Approximate values: calculated results with some random noise added.

Within approximate HSE06 + SOC, the hole barrier from the first layer into the second for the AlGaSb (Al fraction 0.5)/AlGaSb (Al fraction 0.1875) interface on a (001) GaSb substrate comes to 0.0 eV.
Question: For La solute in Mo at 900 K, what is the segregation energy at the deepest site in approximate DFT (r2SCAN)? Answer: about -2.19 eV.
For sulfur substituting for oxygen (SO) in monoclinic HfO₂ (remark: S_O(+8) may not be converged), approximate hybrid DFT (HSE06) gives the metastable transition level above valence band (+8/+7) as 1.41 eV.
Next is PtSn on SiGe(110) (remark: this method failed its lab check), where approximate r2SCAN with HSE06 band edges puts the hole barrier at about 0.84 eV.
The transition level below conduction band (+5/+3) that approximate hybrid DFT (HSE06) assigns to Hf on La's site next to N on O's site in hexagonal La2O3 (P-3m1) (remark: Hf_La–N_O(+5) may not be converged) is about 3.66 eV.
The approximate HSE06 + SOC value of the segregation energy from the bulk for a-Ti₀.₅₀Si₀.₅₀/Si interface model 14 with Al_Si in plane 3 (site 1, 4 Si in the first shell) (remark: the film changed) is about -1.32 eV.
The segregation energy (from the interior of Si0.75Ge0.25) obtained with approximate DFT (r2SCAN) for the Si/Si₀.₇₅Ge₀.₂₅(001) heterostructure with In replacing an interfacial Ge or Si atom (areal density 1.66 × 10¹⁴ cm⁻²) (remark: the alloy is an ordered stand-in) is -0.03 eV.
The approximate DFT (r2SCAN) result for the transition level above valence band (+1/0) of molybdenum substituting for tungsten adjacent to chlorine substituting for sulfur (MoW–ClS) in tungstenite (WS₂) (No. 194) is about -0.05 eV.
